| compound | space group | theory | r²SCAN ΔE_ads(Cl) [eV] |
|---|---|---|---|
| Hf2FeGa3(10-13) | P6_3/mmc, No. 194 | ML-r2SCAN | -2.37 |